These calculated values have been blurred a little, so none is exact.

The approximate r²SCAN result for the barrier height for holes going from In₀.₅Al₀.₅As to InP of the In₀.₅Al₀.₅As/InP(001) interface is about 0.27 eV.
Entry for the heterojunction formed by GaP on (001)-oriented Si: approximate HSE06 barrier height for holes going from GaP to Si = -0.77 eV.
Turning to the heterojunction formed by Si₀.₇₅Ge₀.₂₅ on (001)-oriented Si (remark: the alloy is an ordered stand-in), the approximate HSE06 barrier height for holes going from Si₀.₇₅Ge₀.₂₅ to Si amounts to 0.0 eV.
Question: For the interface of AlN on GaN(0001), what is the barrier height for holes going from AlN to GaN in approximate r²SCAN? Answer: -0.44 eV.
The approximate r²SCAN functional places the barrier height for holes going from GaAs to Ge for the heterojunction formed by GaAs on (001)-oriented Ge at about -0.73 eV.
The value we adopt for the approximate r²SCAN barrier height for holes going from In₀.₅Al₀.₅As to In₀.₅Ga₀.₅As of the In₀.₅Al₀.₅As/In₀.₅Ga₀.₅As(001) interface is -0.1 eV.
We report the approximate HSE06 barrier height for holes going from Si₀.₅Ge₀.₅ to Si for the heterojunction formed by Si₀.₅Ge₀.₅ on (111)-oriented Si (remark: the alloy is an ordered stand-in) as about 0.4 eV.
Evaluating the barrier height for holes going from Al₀.₂₅Ga₀.₇₅As to GaAs for the Al₀.₂₅Ga₀.₇₅As/GaAs(001) interface with approximate HSE06 gives -0.16 eV.
Density functional theory with approximate HSE06 puts the barrier height for holes going from In₀.₅Al₀.₅P to In₀.₅Ga₀.₅P for the In₀.₅Al₀.₅P/In₀.₅Ga₀.₅P(001) interface at -0.4 eV.
For reference, the approximate r²SCAN barrier height for holes going from In₀.₂₅Ga₀.₇₅N to GaN for the In₀.₂₅Ga₀.₇₅N/GaN(0001) interface is 0.1 eV.
Next is the heterojunction formed by Si₀.₅Ge₀.₅ on (111)-oriented Si (remark: the alloy is an ordered stand-in), where approximate HSE06 puts the barrier height for holes going from Si₀.₅Ge₀.₅ to Si at about 0.50 eV.
When the interface of Ge on Si(110) is treated with approximate r²SCAN, the barrier height for holes going from Ge to Si is 0.9 eV.
What does approximate r²SCAN give for the barrier height for holes going from Ge to Si of the Ge/Si(001) heterojunction? about 0.79 eV.
Going by approximate HSE06, the barrier height for holes going from AlN to GaN for the AlN/GaN(0001) interface should be about -0.5 eV.
Evaluating the barrier height for holes going from In₀.₅Ga₀.₅P to GaAs for the interface of In0.5Ga0.5P on GaAs(001) with approximate r²SCAN gives -0.18 eV.
Turning to the In₀.₅Al₀.₅As/In₀.₅Ga₀.₅As(001) interface, the approximate r²SCAN barrier height for holes going from In₀.₅Al₀.₅As to In₀.₅Ga₀.₅As amounts to about -0.14 eV.
If approximate r²SCAN is used for the InAs/GaSb(001) interface, the resulting barrier height for holes going from InAs to GaSb is about -0.35 eV.
